Estimated by a model fitted to DFT

When a NiSi(001)/Rb₂PtC₂(101̄0) stack is calculated with estimated r2SCAN+rVV10 (remark: this method failed a lab check: work of separation), the work of separation is 0.83 J/m^2.
We ran estimated r2SCAN+rVV10 on a CuAl₂(110)/PrHg(111) stack and found that its work of separation is 2.25 J/m^2.
When a Cu₃Au(111)/Cu₂ZnGeS₄(103) stack is calculated with estimated r2SCAN+rVV10 (remark: this method failed a lab check: work of separation), the work of separation is 1.28 J/m^2.
We ran estimated r2SCAN+rVV10 on P63/mmc Lu(0001) on P-3m1 ThCu2P2(0001) (remark: this method failed a lab check: work of separation) and found that its work of separation is 2.86 J/m^2.